At the ML-r²SCAN+rVV10 level, I41md NbAs(001) on P42/mnm Ti2N(110) shows a ΔΦ (NbAs relative to Ti2N) of 0.7 eV. At the ML-r²SCAN+rVV10 level, orthorhombic Ti3B4 (001) with a CsCl-type TbMg (111) overlayer shows a ΔΦ (TbMg relative to Ti3B4) of -1.0 eV. At the ML-r²SCAN+rVV10 level, full-Heusler Co2MnAl (100) with an orthorhombic AuSn4 (010) overlayer shows a ΔΦ (AuSn4 relative to Co2MnAl) of 0.0 eV. According to ML-r²SCAN+rVV10, cubic titanium nitride (100) with a hexagonal AuSn (10-10) overlayer has a ΔΦ (AuSn relative to TiN) of 1.6 eV. According to ML-r²SCAN+rVV10, hexagonal PtSn (10-10) with a hexagonal titanium (0001) overlayer has a ΔΦ (Ti relative to PtSn) of 0.2 eV. At the ML-r²SCAN+rVV10 level, hexagonal tungsten carbide (11-20) with a bct indium (110) overlayer shows a ΔΦ (In relative to WC) of -0.7 eV. At the ML-r²SCAN+rVV10 level, P-3m1 Co2AlSi2(01-11) on I4/mmm TiAl3(112) shows a ΔΦ (Co2AlSi2 relative to TiAl3) of 0.5 eV. According to ML-r²SCAN+rVV10, body-centered cubic potassium (110) with a cubic lanthanum hexaboride (111) overlayer has a ΔΦ (LaB6 relative to K) of 1.5 eV. At the ML-r²SCAN+rVV10 level, hexagonal Hf5Al3N (10-10) with a cubic titanium nitride (100) overlayer shows a ΔΦ (TiN relative to Hf5Al3N) of -1.8 eV. At the ML-r²SCAN+rVV10 level, hexagonal scandium monotelluride (10-10) with a hexagonal zirconium (0001) overlayer shows a ΔΦ (Zr relative to ScTe) of 0.7 eV. According to ML-r²SCAN+rVV10, ditungsten nitride (001) [I4_1/amd] with a CuAu-type NbIr (101) overlayer has a ΔΦ (NbIr relative to W2N) of 0.5 eV. According to ML-r²SCAN+rVV10, cubic LaRh2 (111) with a hexagonal LiPd (10-10) overlayer has a ΔΦ (LiPd relative to LaRh2) of 1.7 eV.